Crystal	Symmetry	System	Method	Remark	Result
Bi3PtTi	Cmmm	-	ML-r²SCAN+rVV10	-	G-modulus 13.6 GPa
MnIr2	R-3m	-	ML-DFT-r2SCAN	-	predicted E_g 0.00 eV
Au2O10Se3	Cmc21	Sn on the Se site	an ML model of the study of a defect (r²SCAN+rVV10, against HSE06's band edges)	further charges may be stable	defect formation energy E_f (E_F at midgap, most favorable chemical potentials) 2.09 eV
Cr3La2O12	Pbcn	-	ML-DFT-HSE06	without LO-TO splitting	maximum zone-center phonon frequency (no LO-TO splitting) 1051 cm⁻¹
BrK	Cc	-	ML-DFT-HSE06	-	high-frequency dielectric constant 2.47
TiMn2Ga4	I4/mmm	-	ML-DFT-r2SCAN	-	plasma energy 3.31 eV
C3Hf6RhSn2	Cmmm	-	ML-DFT-r2SCAN	-	plasma energy 3.50 eV
CuMnRbS2	I-4m2	-	ML-r²SCAN+rVV10	-	r2SCAN-BTE orientationally averaged lattice thermal conductivity at 300 K in the isotopically pure limit 2.00 W/m-K
C6H13O3P	P21/m	-	ML-r²SCAN+rVV10	-	predicted E_g 6.09 eV
amorphous Co57Fe21B14In8	-	-	ML-DFT-r2SCAN	a learned potential made the glass; the modulus is about 15% above a fully relaxed glass's	elastic modulus 142 GPa
Nb2O5(100) grown on K3OI(110)	-	-	ML-r²SCAN+rVV10 with HSE06 band edges	-	valence-band offset (Nb2O5 minus K3OI) -3.41 eV
Fe6LiPt	P4/mmm	-	ML-DFT-r2SCAN	-	G-modulus 62 GPa